These calculated values have been blurred a little, so none is exact

quartz (O2Si) (P3221, No. 154), F–As defect pair (F(i)–As(Si))
functional: approximate HSE06
remark: F_i can rearrange into a lower defect
binding energy (positive if they attract) (As_Si(+1) + F_i(0) → As_Si–F_i(+1)): -0.14 eV

zircon-type HfO4Si, vacancy–vacancy defect pair (V(O)–V(O))
functional: approximate HSE06
transition level above valence band (+4/+2): 2.95 eV

β-N4Si3 (P63/m, No. 176), vacancy–C defect pair (V(N)–C(N))
functional: approximate HSE06
binding energy (positive if they attract) (C_N(-1) + v_N(-2) → C_N–v_N(-3)): -0.64 eV

alpha-Al2O3 (R-3c, No. 167), H–C defect pair (H(i)–C(O))
functional: approximate HSE06
binding energy (positive if they attract) (C_O(-1) + H_i(+1) → C_O–H_i(0)): 2.11 eV